Machine-learning estimates, not calculations

| crystal | space group | system | functional | remark | result |
|---|---|---|---|---|---|
| monoclinic HfO2 | - | N_i–Co_i complex | surrogate HSE06 | shallow levels aren't counted | (4+/3+) level relative to the valence band maximum 1.45 eV |
| wurtzite GaN | P63mc, no. 186 | Be_i–Nb_Ga complex | ML-estimated HSE06 | - | E_bind (isolated defects minus complex) for Nb_Ga^{0} + Be_i^{2+} + 2 e⁻ -> (Nb_Ga–Be_i)^{0} 0.81 eV |
| α-Al2O3 | R-3c, no. 167 | C_i–N_O complex | ML-estimated HSE06 | - | E_bind (isolated defects minus complex) for N_O^{-} + C_i^{2-} -> (N_O–C_i)^{3-} -0.47 eV |
| cubic diamond (C) | - | Pt_C–As_C complex | ML-estimated HSE06 | - | E_bind (isolated defects minus complex) for neutral pair from neutral constituents 3.7 eV |
| 3C-SiC | F-43m, no. 216 | Co_i–Sn_Si complex | ML-estimated HSE06 | shallow levels aren't counted | (2+/+) level relative to the valence band maximum 0.62 eV |
| hexagonal BN | - | Zr_B–Li_B complex | ML-predicted HSE06 | shallow levels aren't counted | (0/−) level relative to the valence band maximum 2.08 eV |
| wurtzite ZnO | P63mc | C on O's site next to interstitial Fe | ML-HSE06 | - | E_bind (isolated defects minus complex) for C_O^{0} + Fe_i^{+} -> (C_O–Fe_i)^{+} 1.6 eV |
| β-Ga2O3 | - | N_O–Al_Ga complex | surrogate HSE06 | - | E_bind (isolated defects minus complex) for Fermi energy at the conduction band edge -0.24 eV |
| periclase (MgO) | - | Zr_Mg–As_O complex | ML-estimated HSE06 | shallow levels aren't counted | (+/0) level relative to the valence band maximum 5.35 eV |
| alpha-quartz GeO2 | P3121, no. 152 | Nb_Ge–N_O complex | estimated HSE06 | - | E_bind (isolated defects minus complex) for N_O^{0} + Nb_Ge^{+} -> (N_O–Nb_Ge)^{+} -0.07 eV |
| monoclinic ZrO2 | P21/c | Sr on Zr's site next to a vacancy of Zr | ML-predicted HSE06 | shallow levels aren't counted | (0/2−) level relative to the valence band maximum 1.56 eV |
| 2H-MoS2 | P63/mmc | F on S's site next to interstitial Co | ML-predicted HSE06 | - | E_bind (isolated defects minus complex) for F_S^{0} + Co_i^{+} -> (F_S–Co_i)^{+} 0.21 eV |
| zinc-blende ZnSe | F-43m | Al on Zn's site next to Be on Zn's site | estimated HSE06 | - | E_bind (isolated defects minus complex) for Al_Zn^{+} + Be_Zn^{0} -> (Al_Zn–Be_Zn)^{+} 0.07 eV |
| diamond cubic Si | Fd-3m, no. 227 | Li_i–Pd_Si complex | ML-HSE06 | - | E_bind (isolated defects minus complex) for Fermi energy at the conduction band edge 0.9 eV |
| A-type La2O3 | - | Cl_i–P_La complex | ML-HSE06 | - | E_bind (isolated defects minus complex) for neutral pair from neutral constituents 1.66 eV |
| BeO | P63mc, no. 186 | Be-vacancy-assisted migration of Be-site Zr, wurtzite, -2 charge state | estimated r2SCAN | - | migration barrier 2.5 eV |
| ordered Hf0.5Zr0.5O2 | Pc, no. 7 | V_Zr–Sr_Zr complex, ordered alloy | surrogate HSE06 | shallow levels aren't counted | (0/2−) level's depth below the conduction band minimum 4.09 eV |
| cubic Sc2O3 | - | Nb_Sc–As_Sc complex | ML-predicted HSE06 | shallow levels aren't counted | (2+/+) level relative to the valence band maximum 3.76 eV |
| w-AlN | - | Mg_Al–In_Al complex | ML-estimated HSE06 | shallow levels aren't counted | (0/−) level's depth below the conduction band minimum 4.87 eV |
| zinc-blende ZnS | - | Ta_Zn–Ag_Zn complex | ML-estimated HSE06 | - | E_bind (isolated defects minus complex) for Fermi energy at mid-gap 0.51 eV |
| rhombohedral LaAlO3 | R-3c | Sc on Al's site next to Ti on La's site | ML-HSE06 | - | E_bind (isolated defects minus complex) for Sc_Al^{0} + Ti_La^{+} -> (Sc_Al–Ti_La)^{+} 0.33 eV |
| diamond-cubic Ge | Fd-3m | Bi on Ge's site next to interstitial Cr | estimated HSE06 | - | E_bind (isolated defects minus complex) for neutral pair from neutral constituents 0.21 eV |
| zinc-blende GaP | F-43m, no. 216 | C_i–N_P complex | ML-HSE06 | - | E_bind (isolated defects minus complex) for N_P^{0} + C_i^{0} -> (N_P–C_i)^{0} 1.29 eV |
| CaF2 | Fm-3m, no. 225 | Ta diffusing interstitially, fluorite-type, +5 charge state | ML-estimated HSE06 | - | migration barrier 2.78 eV |
| CuAu-I ordered In0.5Ga0.5As | P-4m2, no. 115 | Zn_Ga–Mg_In complex, ordered alloy | ML-HSE06 | - | E_bind (isolated defects minus complex) for Mg_In^{-} + Zn_Ga^{-} -> (Mg_In–Zn_Ga)^{2-} -0.32 eV |